ML estimates for materials that may not exist (not simulated directly)

ML-r2SCAN+rVV10 and r2SCAN run on tetragonal Ag4HfS4 in I-42m finished: largest longitudinal g = 121 mV m/N
ML-r²SCAN run on cubic AgGaRuSn in F-43m finished: cohesive energy = 3.69 eV/atom
ML-r2SCAN+rVV10 run on MAX-phase Ti2AlN(10-10) with a monoclinic Ni3Sn4(20-1) overlayer, coincidence cell 3 finished: contact potential = 0.33 eV
ML-r2SCAN+U run on In2FeSc2RhO7 in R3m finished: Young's modulus = 134 GPa
ML-r2SCAN and PBEsol+U run on rhombohedral Cr3GaHg2Se8 in R-3m finished: strongest infrared line's intensity = 1045 km/mol
ML-r2SCAN+rVV10 shifted to the HSE06 gap run on triclinic B4Ba2O13SZr2 in P-1 finished: direct absorption at 589 nm = 0.0 per μm
ML-r2SCAN with spin–orbit coupling run on triclinic AcB2BaInS7 in P1 finished: r2SCAN gap with the coupling = 2.63 eV
ML-r²SCAN run on monoclinic MnS6Sc2Sn2 in C2/m, at 300 K finished: heat capacity weighted anharmonic linewidth percent of frequency = 5.74
ML-r2SCAN+rVV10 run on triclinic As2Ca2Cd in P1 finished: hole density of states mass = 0.70 m_e
ML-r²SCAN run on tetragonal BPt5Sn in P4/mmm finished: resistivity times mean free path along best axis = 16.0 ×10⁻¹⁶ Ω m²
ML-r2SCAN+rVV10 run on hexagonal At2Bi3ISe3 in P63mc finished: gap slope with pressure = -51 meV/GPa
ML-r2SCAN+rVV10 run on Pb2CdO2BrCl in Cm finished: hole density of states mass = 2.44 m_e